ML-r2SCAN, quasi-harmonic to first order gives Al3ZnGa2CN7 (Cm) an αV/3 at 300 K (r2SCAN) of 3 ppm/°C.